Estimates, from a fitted model

Columns: ML-estimated Debye temperature [K]; ML-estimated volume per atom V₀ [Å³/atom]
Ca2 Pt1 Si3 = 369 20.7
Ba1 Bi1 K1 = 146 43.6
Ge2 In2 La1 = 222 25.1
Mg0.6Ge0.4Pd1.25Sb = 237 19.41
MoI (C2/m) = 142 27.6
IrBiAs0.92Sc0.08 = 264 20.6
Cr1 I1 S1 = 219 25.0
Al4 Ge2 Ru1 Tm2 = 340 18.55
Al1 In1 Sm1 = 273 24.1
F2 In1 Sm1 = 229 18.66
LaZn₀.₄₈V₀.₃₂As₂ = 270 22.3
Br1 Ce1 Nd7 O15 = 383 15.45
Ce1 Sb1 Zr1 = 217 27.1
Bi1 Ca1 Pd1 = 197 23.9
Ir2 Ni15 S15 = 371 14.11
La1 Ni1 P2 = 384 18.69
Ir1 O1 Sn2 = 232 18.49
Ba0.92Pd4Sb10.5Sn1.5 (Im-3) = 212 25.2
As2 Be3 = 495 14.31
Ba1 Co2 P9 = 507 16.85
B₀.₄₁Mo₁.₅₉ = 514 13.37
Cu4 Lu1 Ti1 = 297 14.84
Ce3PtSn5 = 208 26.3
Ga5 La3 O12 = 452 13.28
In24Cu6Ge6H12 = 200 18.73
In17 La2 (P6₃/mmc) = 166 26.0
Ho4NiGa = 217 24.4
Bi25 Rh1 S39 = 193 25.0
Re2Ru4S8 = 340 16.26
LuCd5Ge2 = 215 21.5
Mn₁.₉₃₅Co₀.₂₁₅Ir₅B₂ = 300 12.36
HfIr = 233 17.24